Throughout this document, values are a machine-learned model's estimates of what the named functional would produce, not calculations or measurements. Some random noise has been added.

The estimated r2SCAN value of the interfacial dopant segregation energy for Sb substituting for Si sitting between the YSb film and the SiGe(110) surface (remark: an idealized interface) is about -1.86 eV.
In this work, the segregation energy (dopant energy at the best interface site minus that inside the semiconductor) for a substitutional P atom at the boundary between Si(110) and a film of BaGe6 (remark: an idealized interface) at the estimated r2SCAN level is -0.9 eV.
Method: estimated r2SCAN; property: interfacial segregation energy (energy at the preferred interface site, taking the semiconductor interior as zero); structure: one Mn atom in an interstitial position at the buried interface of PtSn4 (relaxed from COD 1522862)-covered Si(110) (remark: an idealized interface); value: -1.6 eV.
Property: interface segregation energy (lowest-energy interface site minus semiconductor bulk site); system: N on the Si sublattice at the interface of Si(001) with an overlayer of Cr (bcc) (remark: an idealized interface); estimated r2SCAN value: about -1.6 eV.
What does estimated r2SCAN give for the interface segregation energy (lowest-energy interface site minus semiconductor bulk site) of one Mo atom in an interstitial position at the junction of HfGe (FeB type) and Si(001) (remark: an idealized interface)? -4.1 eV.
With the estimated r2SCAN functional, the best-site segregation energy for the NiGa (CsCl type)/Si(001) heterointerface hosting interstitial Ru (remark: an idealized interface) works out to -2.83 eV.
For a system consisting of amorphous Y2Zr2O7 on Si3Ge(001) with an extra Ta atom between lattice sites at the interface (remark: an idealized interface; a learned potential made the glass), the estimated r2SCAN best-site segregation energy (interface minus semiconductor interior) is -0.1 eV.
For Al on a host lattice site at the boundary between Si(110) and a film of HfZn2 (remark: an idealized interface), we find the estimated r2SCAN bulk-to-interface segregation energy to be -1.6 eV.
